Estimates from a network trained on simulations for materials that may not exist:

Crystal  Functional  Remark  V<sub>th</sub> shift [V]
amorphous SiO2/HfO2 with an oxide layer of 75% La and 25% P  ML-DFT-r2SCAN  a learned potential made the glass; this method failed a lab check; the HfO2 is largely crystalline  -0.558
amorphous SiO<sub>2</sub>–HfO<sub>2</sub> dielectric stack incorporating a layer of Sc–Te–O with cation fractions of 50% Sc and 50% Te  ML-DFT-r2SCAN  a learned potential made the glass; this method failed a lab check; the HfO2 is largely crystalline  -0.478